Estimates, from a fitted model

For each compound: ML-estimated fundamental band gap [eV]; ML-estimated heat conductivity [W/(cm K)]; ML-estimated melting temperature [K]; ML-estimated ΔH_f [eV/atom]; ML-estimated Debye temperature [K]
Ga₅Ge₃N: 0.81, 0.053, 679, -0.07, 309
TbFO: 6.40, 0.0500, 2425, -4.2, 405
BaCu₂GeS₂.₈Se₁.₂: 2.35, 0.0081, 1198, -0.9, 280
SmAs₂P: 0.59, 0.0271, 1335, -0.8, 281
BaCu₂SnTe₂O₂: 1.13, 0.0117, 1194, -1.2, 208
PdAs2S4: 1.49, 0.0377, 714, -0.28, 190
In₂ZnTe₀.₅Se₃.₅: 1.75, 0.0195, 1288, -0.69, 202
CoTa₁.₈Nb₀.₂O₅.₈₅N₀.₁: 2.92, 0.0267, 1906, -2.7, 464
K0.97Cs0.03Cl: 8.37, 0.0464, 1016, -2.3, 223
Tl₂Sn(SbS₃)₂: 1.55, 0.0067, 799, -0.40, 175